ML-r2SCAN gives the (112) surface plane of LaZr6Ga11PdAu3 (Pmma, #51) a surface energy of 1.40 J/m².
ML-r2SCAN with HSE06 band edges predicts that NbGe2 on ZnO(000-1) (remark: this method failed a lab check) has a Schottky barrier height for electrons of 0.21 eV.
ML-r2SCAN+rVV10 gives orthorhombic MgB7(011) covered by orthorhombic Al2TiO5(010), fit 3 (remark: this method failed a lab check) a W_sep of 1.77 J/m².
ML-r2SCAN+rVV10 with HSE06 band edges predicts that indium replacing cadmium (InCd) in Cd4TeS3 (P-43m, #215) (remark: further charges may be stable) has a transition level ε(+/0) measured from the VBM of 1.58 eV.
ML-r2SCAN+U gives AgZrCl6 (R-3, #148) an effective mass (holes) of 5.0 m0.
ML-r2SCAN with HSE06's shift gives a-Hf0.83Ti0.17O2 (remark: a learned potential made the glass; this method failed a lab check) a predicted Tauc band gap of 4.33 eV.
ML-HSE06 predicts that CoHf2O5 (Cmc21, #36) has a predicted band gap of 4.54 eV.
ML-r2SCAN gives Ca2FeSn2 (C2/m, #12) a plasma energy of 0.99 eV.